Surrogate-model predictions

4H-SiC, P on the Si sublattice in the first coordination shell of substitutional In on the Si site by ML-estimated HSE06 (remark: shallow levels aren't counted) -> (+1/0) level measured from the valence band maximum 0 eV
2H-AlN, As_N-Zn_Al pair by ML-predicted HSE06 (remark: shallow levels aren't counted) -> ε(+3/+2) referenced to the valence band edge 0.55 eV
InGaZnO4 (P2/m), Hf on the In site next to a Mn_Ga substitution, an ordered alloy by ML-HSE06 (remark: shallow levels aren't counted) -> transition level for +2/+1 relative to the VBM 0.83 eV
baddeleyite-type HfO2, Cu_i interstitial next to interstitial O by ML-estimated HSE06 (remark: shallow levels aren't counted) -> energy of the 0/-1 transition above the valence band top 2.96 eV
2H-MoS2 (P63/mmc), F_S substitutional defect next to Se on the S sublattice by surrogate HSE06 (remark: shallow levels aren't counted) -> transition level above valence band (+1/0) 0.54 eV
diamond cubic Si (Fd-3m), substitutional P on the Si sublattice next to an extra, interstitial Si atom by surrogate HSE06 (remark: shallow levels aren't counted) -> ε(0/-1) − E_V 0.83 eV
wurtzite GaN (P63mc), Hf_Ga substitution next to interstitial Cr by ML-predicted HSE06 (remark: shallow levels aren't counted) -> energy of the +3/+2 transition above the valence band top 1.09 eV
rutile SnO2 (P42/mnm), H_i interstitial beside B in place of one Sn atom by ML-predicted HSE06 (remark: shallow levels aren't counted) -> +1/0 level relative to the VBM 0.46 eV
sinoite (Si2N2O), boron substituting for silicon paired with sulfur in place of one nitrogen atom by ML-predicted HSE06 (remark: shallow levels aren't counted) -> transition level above valence band (0/-2) 6.02 eV
cubic diamond (C), Be on the C site next to interstitial K by ML-predicted HSE06 (remark: shallow levels aren't counted) -> E(+1/0) − E_VBM 0.87 eV
monoclinic ZrO2, Al-on-Zr substitution with a single Co interstitial as its nearest neighbour by ML-predicted HSE06 (remark: shallow levels aren't counted) -> transition level above valence band (-1/-2) 5.07 eV
α-Al2O3, As_Al substitutional defect adjacent to the Mn_Al substitutional defect by estimated HSE06 (remark: shallow levels aren't counted) -> transition level above valence band (+3/+2) 1.35 eV
HfZrO4 (Pc), La at a site normally held by Hf adjacent to W substituting for Zr, an ordered alloy by surrogate HSE06 (remark: shallow levels aren't counted) -> ε(+1/0) above the valence band maximum 3.3 eV
α-quartz SiO2, nearest-neighbor pair of a vacancy on the Si site and a C atom occupying an O site by ML-estimated HSE06 (remark: shallow levels aren't counted) -> (+1/0) level measured from the valence band maximum 3.84 eV
ZrSiO4 (I41/amd), Cl on O's site next to a vacancy of Si by ML-predicted HSE06 (remark: shallow levels aren't counted) -> transition level above valence band (+2/+1) 1.03 eV
monoclinic Ga2O3, Zn on Ga's site next to interstitial Cl by ML-predicted HSE06 (remark: shallow levels aren't counted) -> transition level for +1/0 relative to the VBM 0.65 eV
rhombohedral LaAlO3, Cr_i interstitial next to a K atom at an interstitial site by ML-estimated HSE06 (remark: shallow levels aren't counted) -> transition level above valence band (+3/+2) 2.55 eV
zinc-blende GaAs, In occupying one Ga site next to interstitial Mn by surrogate HSE06 (remark: shallow levels aren't counted) -> +1/0 charge-state transition energy above the VBM 0.88 eV